Rough figures, taken from calculations and perturbed at random.

In this work, the metastable charge-state transition level (1-/0) under the CBM for P on Si's site next to interstitial H in Si2N2O (Cmc21) at the approximate hybrid DFT (HSE06) level is 1.0 eV.
As for Ca on Zr's site next to Ge on Zr's site in monoclinic ZrO2 (P21/c) (remark: the host may rearrange around Ca_Zr–Ge_Zr(0); the host may rearrange around Ca_Zr(0)), the binding energy of the complex for neutral defects (isolated defects minus complex) with approximate hybrid DFT (HSE06) comes out at 1.54 eV.
Q: What is the approximate PBE0 charge-state transition level (2-/1-) referenced to the VBM for F on O's site next to interstitial H in cubic Y2O3 (Ia-3)? A: about 6.24 eV.
With exchange and correlation described by approximate hybrid DFT (HSE06), the binding energy of the complex for neutral defects (isolated defects minus complex) for Hf_Si–Zr_Si in quartz (SiO2) (P3221) is about -0.04 eV.
Evaluating the binding energy of the complex for W_Hf⁴⁻ + O_i²⁻ → (W_Hf-O_i)⁶⁻ (isolated defects minus complex) for W_Hf–O_i in ordered Hf0.5Zr0.5O2 (Pc, ordered mixed crystal) (remark: W_Hf–O_i(-6) may not be converged; some electrons of W_Hf–O_i(-6) may be the host's own; some electrons of W_Hf(-4) may be the host's own) with approximate hybrid DFT (HSE06) gives 0.00 eV.
The energy of segregation to the interface from within Si0.25Ge0.75 that approximate hybrid DFT (HSE06) assigns to interstitial oxygen at the interface of germanium grown on (001)-oriented Si0.25Ge0.75 (1.59·10¹⁴ at./cm²) (remark: the alloy is an ordered stand-in) is 0.01 eV.
Going by approximate hybrid DFT (HSE06), the charge-state transition level (0/1+) under the CBM for Mg_Hf–Ta_Hf in ordered Hf0.5Zr0.5O2 (Pc, ordered mixed crystal) (remark: the host may rearrange around Mg_Hf–Ta_Hf(+1)) should be 5.13 eV.
Density functional theory with approximate r2SCAN with HSE06 band edges puts the φBp for an Ag3Sb/GaN (0001) Schottky junction (remark: this method failed its lab check) at 3.0 eV.
With approximate PBE0, the charge-state transition level (4-/2-) referenced to the VBM for Ge_Si–V_Si in low quartz (SiO2) (remark: Ge_Si–v_Si(-2) can rearrange into a lower defect; Ge_Si–v_Si(-2) may not be converged; Ge_Si–v_Si(-4) has rearranged away from the named sites; Ge_Si–v_Si(-4) may not be converged; Ge_Si–v_Si can rearrange into a lower defect) is 5.96 eV.
The entry for the Al0.25Ga0.75As/GaAs(001) heterojunction with an interfacial Bi_As defect (1.56·10¹⁴ at./cm²) records the approximate DFT (r2SCAN) energy of segregation to the interface from within Al0.25Ga0.75As as about -0.07 eV.
If you need the conduction band step from Hg0.625Zn0.375Se to Hg0.4375Mg0.5625Se for a Zn0.375Hg0.625Se/Mg0.5625Hg0.4375Se heterostructure, strained to InP (001), approximate HSE06 with spin–orbit coupling gives about 0.8 eV.
The value we adopt for the approximate HSE06 with spin–orbit coupling conduction band step from ZnSe to GaAs of a ZnSe/GaAs heterostructure, strained to ZnSe0.9375Te0.0625 (110) (remark: this method failed a lab check: barrier for electrons) is about -0.05 eV.
Approximate r2SCAN+rVV10 with HSE06 band edges valence band step from ZrS3 to Cu2WS4 for ZrS3 on Cu2WS4 (remark: this method failed a lab check: barrier for holes): about 0.53 eV.
Approximate PBE0 | Hf_Si–V_O in quartz (SiO2) (P3221) (remark: at or just beyond a band edge in HSE06) | charge-state transition level (2-/1-) referenced to the VBM | about 8.5 eV
